Throughout this document, values are a machine-learned model's estimates of what the named functional would produce, not calculations or measurements. Some random noise has been added.

The ML-predicted HSE06 value of the pair binding energy for the O vacancy in SrTiO3 (I4/mcm) after capturing one vanadium atom in an interstitial position (remark: all defects neutral) is 1.0 eV.
The ML-predicted r2SCAN relaxed adhesion energy (work per area to split the interface, minimized over which surface keeps the impurity) for the Mg(0001)/NbC(001) (rock salt structure) interface after the addition of Mn at 1.25 monolayer coverage (remark: not checked against measurements) is about 2.9 J/m².
ML-predicted r2SCAN+rVV10 relaxed adhesion energy (work per area to split the interface, minimized over which surface keeps the impurity) for the Au(001)/NaCl(110) (rock salt structure) junction incorporating 0.62 ML of O (remark: this method failed a lab check: a work of adhesion's change between two substrates): 0.1 J/m².
Estimated best-site segregation energy (interface minus semiconductor interior) for the N_i defect at the junction of Nb5Si3 (relaxed from COD 1528784) and Ge(001) (remark: an idealized interface) (ML-predicted r2SCAN): -1.7 eV.
ML-predicted HSE06 predicts the binding energy (separated minus paired, all defects neutral) for a complex of an interstitial B atom and substitutional Ti on the In site at nearest-neighbour separation in InP to be about 0.98 eV.
